Machine-learning estimates, not calculations

- AlB$_{2}$(0001) [P6/mmm]/ZnSiN$_{2}$(100) [Pna2$_{1}$] interface: estimated r²SCAN+rVV10 (remark: this method failed a lab check: work of separation) work of interfacial separation 2.26 J m⁻²
- Mn$_{2}$Au(001) [I4/mmm]/TaS$_{2}$(0001) [P6$_{3}$/mmc] interface: estimated r²SCAN+rVV10 work of interfacial separation 2.03 J m⁻²
- ThIr$_{5}$(0001) [P6/mmm]/BeO(0001)A [P6$_{3}$mc] interface: estimated r²SCAN+rVV10 (remark: this method failed a lab check: work of separation) work of interfacial separation 1.93 J m⁻²
- LaRh$_{2}$(110) [Fd-3m]/Rh(111) [Fm-3m] interface: estimated r²SCAN+rVV10 work of interfacial separation 3.83 J m⁻²
- P63/mcm Zr5Al3C(10-10) on Fm-3m K2SiF6(110): estimated r²SCAN+rVV10 (remark: this method failed a lab check: work of separation) work of interfacial separation 0.64 J m⁻²
- Sb(01-15) [R-3m]/Al(111) [Fm-3m] interface: estimated r²SCAN+rVV10 work of interfacial separation 0.79 J m⁻²
- Pm-3m TbHg(110) on Cmcm NiB(010): estimated r²SCAN+rVV10 work of interfacial separation 2.82 J m⁻²
- TaRu(111) [P4/mmm]/C(0001) [P6$_{3}$/mmc] interface: estimated r²SCAN+rVV10 work of interfacial separation 1.32 J m⁻²